| Crystal | Space group | Case | Method | Remark | Result |
|---|---|---|---|---|---|
| Ta4InGaC2 | P-6m2 | In_C + C_In antisite pair, charge: 0 | ML-r2SCAN | - | site-exchange energy for two neighboring atoms 5.10 eV |
| C20H34N2NiO10 | P-1 | - | ML-r2SCAN+rVV10 | - | effective mass of holes 14.7 m₀ |
| CoZn8 | I4/mmm | - | ML-r2SCAN | - | ħω_p 5.56 eV |
| Si0.71Y0.24Ta0.05O1.316N0.393 glass | - | - | ML-r2SCAN | a learned potential made the glass | formation energy per atom -2.64 eV atom⁻¹ |
| antimony trisulfide (100) covered by Ba3TiS5(001), fit 2 | - | - | ML-r2SCAN+rVV10 with HSE06 band edges | - | VBM of the film relative to the substrate 0.45 eV |
| Sr3Ge2O7 | P-1 | - | ML-HSE06 | - | predicted bandgap energy 5.11 eV |
| LiNi16Si24Te8 | P3m1 | (01-12) surface | an ML model of the study of adsorption in HSE06+D4 (starting from r2SCAN+rVV10's structures) | - | S adsorption energy (HSE06+D4) -1.27 eV |
| YC2 on InAlAs2(001) | - | - | ML-r2SCAN with HSE06 band edges | this method failed a lab check | n-type Schottky barrier 0.31 eV |
| RbLi3SiS4 | P-1 | - | ML-r2SCAN | - | predicted bandgap energy 3.99 eV |
| MgCdSb2 | P212121 | (011) surface | ML-r2SCAN | - | ionization potential (IP) 4.70 eV |
| AlGaN2(0001) contacted by zirconium disilicide | - | - | ML-r2SCAN | - | interfacial energy 0.75 J m-2 |
| film of lead(111) on hafnium silicate (101) (zircon structure) | - | - | ML-r2SCAN+rVV10 with HSE06 band edges | - | n-type Schottky barrier 3.57 eV |
| Tl2Ba5F12 | P1 | - | ML-r2SCAN+rVV10 | - | shear modulus 16.1 GPa |
| RbLiAlF5 | Cc | - | ML-r2SCAN | - | total (electronic + ionic) dielectric constant 5.93 |
| InxAl1−xAs (x = 0.5)/AlAs1−xSbx (x = 0.3125) heterojunction (substrate: In0.375Al0.625As(001)) | - | - | ML-HSE06 with spin–orbit coupling | this method failed a lab check | VBM of the first layer relative to the second layer -0.14 eV |
| Cu(111) on SrF2(111) (fluorite structure) | - | - | ML-r2SCAN+rVV10 with HSE06 band edges | - | n-type Schottky barrier 3.70 eV |
| amorphous Hf45Zn33Si22 oxide | - | - | ML-r2SCAN+rVV10 | a learned potential made the glass | formation energy per atom -2.99 eV atom⁻¹ |
| N | I422 | interstitial H | ML-r2SCAN | further charges may be stable | acceptor ionization energy (0/-) 4.53 eV |
| Co2FeAl(100)/InGaSb2(100) [zincblende (110)] | - | - | ML-r2SCAN+rVV10 | this method failed a lab check | work per unit area to separate the interface into two free surfaces 2.54 J m-2 |
| Dy on c-BN(001) | - | - | ML-r2SCAN | - | interfacial energy 0.88 J m-2 |
| C3H8BrNPd | P21/c | - | ML-r2SCAN | - | high-frequency dielectric constant ε∞ 3.18 |
| hexagonal yttrium disilicide (10-10)/neodymium oxide (0001) | - | - | ML-r2SCAN+rVV10 | this method failed a lab check | work per unit area to separate the interface into two free surfaces 0.99 J m-2 |
| Hg2CaS2Cl2 | P21/c | (10-2) surface, from the bulk band edges | ML-r2SCAN+rVV10 | - | ionization potential (IP) 6.69 eV |
| 71SiO2·22.6Y2O3·6.5B2O3 glass | - | - | ML-r2SCAN | a learned potential made the glass | total dielectric constant (electronic + ionic) 8.4 |